the interface of AlxGa1−xAs (x = 0.875) with Ge1−xSnx (x = 0.125) on Al0.6875Ga0.3125P(001) was studied in ML-HSE06+SOC (remark: this method failed a lab check), where its valence band discontinuity ΔEv (positive if higher in the first layer) equals -1.47 eV.
Within ML-r²SCAN+rVV10, a F-43m CdTe(110)/Pmc21 AlGaN2(100) [wurtzite (11-20)] stack (remark: this method failed a lab check) is found to have a work per unit area to separate the interface into two free surfaces of 0.62 J m-2.
a P-3m1 HfS2(0001)/P4/nmm Ba2OTe(001) stack was studied in ML-r²SCAN+rVV10 (remark: this method failed a lab check), where its work per unit area to separate the interface into two free surfaces equals 0.35 J m-2.
Within an ML model of a dielectric-dependent hybrid+SOC, β-Al1.25In0.25Ga0.5O3/β-Al0.75In0.25GaO3 on β-Al0.75In0.5Ga0.75O3(−201) (remark: this method failed a lab check) is found to have a valence band discontinuity ΔEv (positive if higher in the first layer) of -0.17 eV.
Within ML-HSE06+SOC, the interface of InAs1−xPx (x = 0.1875) with Al0.625Ga0.375As0.5Sb0.5 on GaSb(001) (remark: this method failed a lab check) is found to have a valence band discontinuity ΔEv (positive if higher in the first layer) of -0.23 eV.
orthorhombic Cu3Sn (space group Fdd2) was studied in ML-DFT (PBEsol), where its room-temperature resistivity equals 8.4 uOhm cm.
Within ML-r²SCAN+U and HSE06, cubic FeO6PuRa2 (space group Fm-3m) is found to have an electronic part of the relative permittivity (εel) of 5.25.
Within ML-r²SCAN+rVV10, hexagonal H4In3S8Sc (space group P63/m) is found to have a CBM effective mass of 0.94 m0.